Q: What does ML-RPBE give for the (10-14) face of CdCl2 (space group R-3m)?
A: The RPBE ΔE_ads(*O) is 3.13 eV.

Task: estimate the ML-r²SCAN result for Li3Cu7Sn3Bi3 (space group R-3m).
Answer: modulus of rigidity (G) 24.7 GPa

Q: What does ML-r²SCAN give for ZrO2 with a crystalline NbZrN2 metal gate (remark: a learned potential made the glass; this method failed a lab check)?
A: The effective gate work function φm,eff is 3.52 eV.

Task: estimate the ML model of a learned potential result for amorphous Sb61Al26Ti13 oxide.
Answer: mass density 4.17 g/cm³

Q: What does ML-r2SCAN+rVV10 give for Bi(0001) on La-ended La2SiO5(010) (X1 oxyorthosilicate structure) (remark: this method failed a lab check)?
A: The work of interfacial separation per unit area is 0.37 J/m².

Q: What does ML-r2SCAN+rVV10 give for CaB4SeO10 (space group P1)?
A: The modulus of rigidity (G) is 42.8 GPa.

Task: estimate the ML-r2SCAN+rVV10 with HSE06 band edges result for the point defect Se_P in KZn4As2P (space group P4/mmm) (under the most favorable growth conditions for the defect) (remark: further charges may be stable).
Answer: formation energy with the Fermi level at midgap 0.65 eV

Task: estimate the ML-r²SCAN result for Hf2Ni2InBi (space group I-42d).
Answer: electronic part of the relative permittivity (εel) 21.2